Predictions of a model fitted to DFT for materials that may not exist

With ML-DFT (r2SCAN), we obtain for a (112) slab of Ca6Eu4Bi4O3 (space group P2_1/m) a surface energy of 0.65 J/m2.
Calculations on amorphous Hf54Ta28La11Si7 oxide with ML-r2SCAN+rVV10 (remark: a learned potential made the glass) yield a formation energy of -3.49 eV/atom.
With ML-DFT (r2SCAN), we obtain for crystalline HfTa on a-Al2O3, interfacial oxygen 4.5 nm⁻² (remark: a learned potential made the glass; this method failed a lab check) an effective work function of 3.72 eV.
Calculations on W3MoSe4S4 (space group P-6m2) with ML-r2SCAN+rVV10 yield an energy of formation of -0.78 eV/atom.
Calculations on K3Sb2Br9 (space group P-3m1) with ML-r2SCAN+rVV10 yield a hole mass of 0.81 m_e.
With ML-DFT (r2SCAN), we obtain for W in Al at 700 K a free energy of segregation to grain boundaries of -0.35 eV.
Calculations on amorphous Ga-Y (8 at.% Y, balance Ga) with ML-DFT (r2SCAN) (remark: a learned potential made the glass; the modulus is about 15% above a fully relaxed glass's) yield a Young's modulus of 68 GPa.
Calculations on K3MnAl3O7 (space group P2_1) with ML-r2SCAN+U yield an energy of formation of -2.71 eV/atom.